Values estimated by a neural network for possibly hypothetical materials (not simulated directly).

Q: What does ML-r2SCAN on a learned potential's paths give for Fe migration by the vacancy mechanism in Fe3Ga (space group Pm-3m) (path: the easiest)?
A: The migration barrier is 1.03 eV.

Task: estimate the ML-r2SCAN result for Sc2MnAl3(10-11) surface (space group P6_3/mmc, No. 194).
Answer: surface energy 1.61 J/m2

Task: estimate the ML-r2SCAN result for Cs2CoO4 (space group Pnma, No. 62).
Answer: formation energy -1.22 eV/atom

Task: estimate the ML-PBEsol result for Ta8Zn(110) surface (space group I4/mmm, No. 139).
Answer: work function 4.77 eV

Q: What does ML-r2SCAN give for NaCaLaF6 (space group P3) (at 300 K)?
A: The isotopically pure lattice thermal conductivity is 2.16 W/(m K).

Task: estimate the ML-r2SCAN result for ZrCo2Cu (space group P4/mmm).
Answer: plasma frequency 3.41 eV

Q: What does ML-r2SCAN+U and HSE06 give for Fe9O10 (space group P-1, No. 2)?
A: The static dielectric constant is 17.6.

Task: estimate the ML-r2SCAN+rVV10 with HSE06 band edges result for I4/mcm Zr2Si(101) on R-3m BaGeF6(11-20) (remark: this method failed a lab check).
Answer: electron barrier 1.13 eV

Task: estimate the ML-r2SCAN+U result for CaFeP2O7 (space group P-1, No. 2) (at a temperature of 300 K).
Answer: isotopically pure lattice thermal conductivity 1.98 W/(m K)

Q: What does ML-r2SCAN give for KYb2F7 (space group Cmmm, No. 65)?
A: The mean electron effective mass is 36 m_e.

Q: What does ML-r2SCAN with HSE06 band edges give for interstitial Ga in Ga3ScO6 (space group R-3, No. 148) (remark: further charges may be stable)?
A: The transition level above valence band (+1/0) is 5.16 eV.

Task: estimate the ML-r2SCAN+rVV10 with HSE06 band edges result for the cubic LaCd(100)/TiO2(110) [P4_2/mnm] contact (remark: this method failed a lab check).
Answer: electron barrier 0.32 eV

Task: estimate the ML-r2SCAN+rVV10 result for monolayer SnO on Nb2CS2.
Answer: unrelaxed work of separation 0.27 J/m²

Q: What does ML-DD-RSH-CAM give for Sn on Te's site in TeO2 (space group P41212) (remark: further charges may be stable)?
A: The transition level above valence band (0/-1) is 2.84 eV.

Q: What does ML-r2SCAN+rVV10 with HSE06 band edges give for Hf-terminated SrHfO3(101) with a TiN(001) overlayer?
A: The electron barrier is 1.62 eV.

Task: estimate the ML model of a dielectric-dependent hybrid+SOC result for β-AlGaO3/β-Al1.5Ga0.5O3 on β-Ga2O3(010) (remark: this method failed a lab check).
Answer: hole barrier from the first layer into the second 0.13 eV